{"compound": "triclinic ZnGe2O5", "space_group": "P-1", "system": "calculated at 300 K", "method": "ML-DFT (r2SCAN)", "median lifetime (heat carriers) [ps]": 8.0}
{"compound": "Cu6NbVSe8", "space_group": "P-42m", "system": "at 300 K", "method": "ML-r²SCAN+rVV10", "median lifetime (heat carriers) [ps]": 49}
{"compound": "monoclinic SrTm8Mg3O16", "space_group": "C2/m", "system": "calculated at 300 K", "method": "ML-r²SCAN+rVV10", "median lifetime (heat carriers) [ps]": 16.2}
{"compound": "cubic CaRh2O4", "space_group": "Fd-3m", "system": "calculated at 300 K", "method": "ML-DFT (r2SCAN)", "median lifetime (heat carriers) [ps]": 19.0}
{"compound": "orthorhombic Zr2MnN3Cl3", "space_group": "P222", "system": "calculated at 300 K", "method": "ML-DFT (r2SCAN)", "median lifetime (heat carriers) [ps]": 8.1}
{"compound": "Co4Ti3O12", "space_group": "Pc", "system": "at 300 K", "method": "ML-DFT (r2SCAN)", "median lifetime (heat carriers) [ps]": 13.6}
{"compound": "rhombohedral TmSc(BO3)2", "space_group": "R-3", "system": "calculated at 300 K", "method": "ML-DFT (r2SCAN)", "median lifetime (heat carriers) [ps]": 11.7}
{"compound": "monoclinic UAg3I3O12", "space_group": "P21/m", "system": "calculated at 300 K", "method": "ML-DFT (r2SCAN)", "median lifetime (heat carriers) [ps]": 5.2}
{"compound": "tetragonal ordered Mg0.4Hg0.2Zn0.4S", "space_group": "I-4m2", "system": "calculated at 300 K", "method": "ML-r²SCAN+rVV10", "median lifetime (heat carriers) [ps]": 6.2}
{"compound": "Ga8SbP7", "space_group": "R-3", "system": "at 300 K", "method": "ML-r²SCAN+rVV10", "median lifetime (heat carriers) [ps]": 107}
{"compound": "orthorhombic Sc3TaO7", "space_group": "C2221", "system": "calculated at 300 K", "method": "ML-r²SCAN+U", "median lifetime (heat carriers) [ps]": 3.91}
{"compound": "rhombohedral ordered Cs0.4Rb0.6SbTe1.2S1.8", "space_group": "R-3", "system": "calculated at 300 K", "method": "ML-r²SCAN+rVV10", "median lifetime (heat carriers) [ps]": 7.4}